Machine-learning estimates, not calculations

| Compound | Method | Remark | Result |
|---|---|---|---|
| cubic HfC(100) on orthorhombic Ti₆Ge₅(110) | surrogate r2SCAN+rVV10 | - | work of separation (WoS) 2.4 J/m^2 |
| cubic V₃Sn(110) on cubic Si(111) | surrogate r2SCAN+rVV10 | this method failed a lab check: work of separation | work of separation (WoS) 5.2 J/m^2 |
| cubic Cs₂TeCl₆(110) on cubic ScNiSb(110) | surrogate r2SCAN+rVV10 | - | work of separation (WoS) 1.5 J/m^2 |
| trigonal PtSe₂(0001) on hexagonal Zn(10-10) | surrogate r2SCAN+rVV10 | - | work of separation (WoS) 0.6 J/m^2 |
| P63/mmc Ho(10-11) on Im-3m W(110) | surrogate r2SCAN+rVV10 | - | work of separation (WoS) 3.6 J/m^2 |
| cubic LaS(100) on orthorhombic PbO(100) | surrogate r2SCAN+rVV10 | this method failed a lab check: work of separation | work of separation (WoS) 0.5 J/m^2 |
| tetragonal BaSrTi₂O₆(110) [perovskite (100)] on trigonal BaMg₂Sb₂(0001) | surrogate r2SCAN+rVV10 | - | work of separation (WoS) 1.4 J/m^2 |
| β-Ta₂N(11-2-1) on L12 ThRh₃(100) | surrogate r2SCAN+rVV10 | - | work of separation (WoS) 5.2 J/m^2 |
| α-MoB(001) on MAX-phase Ti₂GaN(10-11) | surrogate r2SCAN+rVV10 | - | work of separation (WoS) 3.4 J/m^2 |
| tetragonal Ti₅Si₄(001) on trigonal BiPO₄(10-10) | surrogate r2SCAN+rVV10 | this method failed a lab check: work of separation | work of separation (WoS) 2.6 J/m^2 |
| Im-3m Li(111) on P6/mmm TaB2(0001) | surrogate r2SCAN+rVV10 | - | work of separation (WoS) 3.6 J/m^2 |
| Nb(110) on Ti-ended Ti5Si3(10−11) (Mn5Si3 structure) | surrogate r2SCAN+rVV10 | this method has passed no lab check, and failed one on pairs that react | interfacial cleavage energy 4 J/m^2 |